Q: What does ML-r2SCAN give for Zn6TiZr (P4/mmm, tetragonal)?
A: The least unscreened plasma energy over polarisations is 3.90 eV.